Task: estimate the ML-r2SCAN result for MgSiNiPdO6 [P-1] (at 300 kelvin).
Answer: isotope-pure lattice thermal conductivity (LTC) 10.9 W/(m·K)

Task: estimate the ML-r2SCAN result for the V(Ti)^× defect in Ti9Al6Zn2Mo3O4 [Fd-3m] (Ti-rich limit).
Answer: E_f 1.89 eV

Task: estimate the ML-HSE06 result for Ba2Sr2Fe5AlO12Te [C2].
Answer: predicted bandgap energy 2.45 eV

Q: What does ML-r2SCAN give for FrBrF2 [R-3m] (remark: without LO-TO splitting)?
A: The highest Γ-point phonon frequency is 442 cm-1.

Task: estimate the ML-r2SCAN result for Cs2SeSF4 [Cmcm].
Answer: predicted bandgap energy 4.06 eV

Task: estimate the ML-r²SCAN+rVV10 with HSE06 band edges result for Ir(111) on berlinite-type GaPO4(01−12).
Answer: barrier height Φ_Bn 2.79 eV

Q: What does ML-r²SCAN with HSE06's shift give for amorphous Hf63Nb28Te9 oxide (remark: a learned potential made the glass; this method failed a lab check)?
A: The predicted E_g (Tauc) is 4.21 eV.

Q: What does ML-r²SCAN+rVV10 give for Cu2SiSe3 [Cmc21]?
A: The CBM effective mass is 0.197 m₀.

Q: What does ML-HSE06 give for Ho6Cr5Sn3Te4Se8 [C2/m] (remark: 4f levels left out)?
A: The predicted bandgap energy is 0.00 eV.

Task: estimate the ML-r²SCAN with HSE06 band edges result for a Ta2B/ZnO(10-10) stack (remark: this method failed a lab check).
Answer: barrier height Φ_Bn -0.15 eV

Q: What does ML-r²SCAN with HSE06 band edges give for the Ca(S) defect in Ca4TeS3 [P21/m] (growth conditions giving the lowest defect formation energy) (remark: further charges may be stable)?
A: The formation energy for E_F in the middle of the band gap is 1.94 eV.

Task: estimate the ML model of a dielectric-dependent hybrid + SOC result for the PbHfO3/Ca0.5Ba0.5ZrO3 interface (substrate: SrZrO3(001)) (remark: this method failed a lab check).
Answer: CBO (Ba0.5Ca0.5ZrO3 relative to PbHfO3) 1.04 eV

Q: What does ML-r2SCAN give for Sn2TeSe [Pmc21]?
A: The hole effective mass m_h* is 0.296 m₀.

Q: What does ML-r²SCAN+rVV10 with HSE06 band edges give for the single-layer SnS/Ti3C2Cl2 interface (remark: this method failed a lab check)?
A: The barrier height Φ_Bn is 1.63 eV.

Q: What does ML-r²SCAN+rVV10 and PBEsol give for K2RbGd3Te6 [R-3m]?
A: The optical permittivity ε_opt is 7.03.

Task: estimate the ML-r²SCAN with HSE06 band edges result for the Cr(Nb) defect in Ca2LaNbO6 [Pc] (remark: further charges may be stable).
Answer: acceptor level (0/-) above E_v 2.03 eV